Estimates, from a fitted model

ML-estimated band gap [eV]
TlAsP2Se6 is 1.80
Ce(GaS2)3 is 2.27
SbAs0.4P0.6F8 is 5.42
Al2Ni0.8K0.2O4 is 3.83
Ru0.85Cu0.15Si2 is 0.66
Y9In4Sb3O27 is 4.48
Ge3As3Ir (Cm) is 0.83
K2SnWO6 is 3.39
Cs4Si0.25Ge0.75Se4 is 2.46
CsSnP is 1.03
Na3PSe3 is 2.68
Na0.4SrH1.6O2 (Pnma) is 5.68
K0.75Rb0.25F is 10.20
InI0.74Br0.26 is 1.87
Ba0.85Pb0.15O is 3.24
Fe2.46Ti0.54O4 is 1.29